About these data: all values are estimated by a machine-learned model of the named method and are neither calculated nor measured. Some random noise has been added.

We report the ML-estimated r2SCAN segregation energy (best interface site versus semiconductor bulk, negative values favour pile-up) for a single vanadium interstitial placed at the Ti-on-Si(110) interface (remark: an idealized interface) as about -3.4 eV.
For reference, the ML-estimated r2SCAN energy of segregation (dopant at the optimal interface site minus dopant in the semiconductor) for the Co/Si(001) heterointerface hosting a single S atom replacing Si (remark: an idealized interface) is -2.6 eV.
The ML-estimated r2SCAN number for the interface segregation energy (lowest-energy interface site minus semiconductor bulk site) of S occupying one Si site at the Nb3Au2/SiGe(110) interface (remark: an idealized interface) is -3.3 eV.
For the V(110)/TeO2(101) (paratellurite structure) boundary decorated with B at an areal density of 7.0 nm^-2 (remark: this method failed a lab check: a work of adhesion's change between two substrates), the ML-estimated r2SCAN+rVV10 relaxed work of separation is about 3.0 J/m².
For reference, the ML-estimated HSE06 association energy (energy released on pairing, with all species neutral) for the Cl_i defect next to an interstitial Ta atom in bulk 2H-WSe2 is 2.1 eV.
Result for the Tl(0001)/B-ended W2B(001) (CuAl2 structure) boundary decorated with 1/2 ML of C (remark: not checked against measurements), ML-estimated r2SCAN level, relaxed work of adhesion: about 1.0 J/m².
The impurity-modified work of separation that ML-estimated r2SCAN assigns to the W(110)/Ta-ended TaN(10-12) (tungsten carbide structure) interface with B at 11.7 atoms per nm² (remark: not checked against measurements) is about 4.7 J/m².
According to ML-estimated HSE06, the pair dissociation energy (energy needed to split the neutral pair into isolated neutral defects) for the B_Si substitutional defect in the first coordination shell of Pd at a site normally held by Si in β-Si3N4 equals 2.22 eV.
